{"formula": "Rb2HoYTe4", "sg": "P3m1", "xc": "ML-r²SCAN+rVV10", "remark": "4f levels left out", "estimated band gap [eV]": 1.52}
{"formula": "AlGaAs2 (110) contacted by WN", "xc": "ML-r²SCAN with HSE06 band edges", "remark": "this method failed a lab check", "electron barrier [eV]": 0.75}